compound; functional; remark; result
P63/mmc BN(0001) on Cc Cu2GeSe3(010); ML-r²SCAN+rVV10 with HSE06 band edges; -; valence band offset of BN with respect to Cu2GeSe3 -1.46 eV
cubic NaF(100)/orthorhombic InS(100); ML-r²SCAN+rVV10 with HSE06 band edges; -; valence band offset of NaF with respect to InS -1.44 eV
cubic SrS(100)/orthorhombic Sr3P4(010); ML-r²SCAN+rVV10 with HSE06 band edges; -; valence band offset of SrS with respect to Sr3P4 -1.51 eV
triclinic In4Sn3O12(001)/cubic Si(110), fit 2; ML-r²SCAN+rVV10 with HSE06 band edges; -; valence band offset of In4Sn3O12 with respect to Si -2.71 eV
cubic SiGe(110)/orthorhombic Rb2ZnCl4(001); ML-r²SCAN+rVV10 with HSE06 band edges; -; valence band offset of SiGe with respect to Rb2ZnCl4 3.87 eV
orthorhombic ZrGeTe4(010)/rhombohedral SbI3(0001); ML-r²SCAN+rVV10 with HSE06 band edges; -; valence band offset of ZrGeTe4 with respect to SbI3 1.52 eV
rhombohedral RbLaSe2(10-14)/TiO2(101) (I4_1/amd); ML-r²SCAN+rVV10 with HSE06 band edges; -; valence band offset of RbLaSe2 with respect to TiO2 2.56 eV
β-TeO3(10-11)/cubic ScN(100); ML-r²SCAN+rVV10 with HSE06 band edges; -; valence band offset of TeO3 with respect to ScN -2.69 eV
orthorhombic LaYO3(110)/rhombohedral Al4C3(0001); ML-r²SCAN+rVV10 with HSE06 band edges; -; valence band offset of LaYO3 with respect to Al4C3 -2.23 eV
monoclinic TiS3(001)/orthorhombic ZnGeN2(010); ML-r²SCAN+rVV10 with HSE06 band edges; -; valence band offset of TiS3 with respect to ZnGeN2 0.59 eV
cubic GaP(110)/orthorhombic Gd3NbO7(111); ML-r²SCAN+rVV10 with HSE06 band edges; 4f levels left out; valence band offset of GaP with respect to Gd3NbO7 2.48 eV
NaCl-type NaH(100)/trigonal Mg4Ta2O9(0001); ML-r²SCAN+rVV10 with HSE06 band edges; -; valence band offset of NaH with respect to Mg4Ta2O9 1.70 eV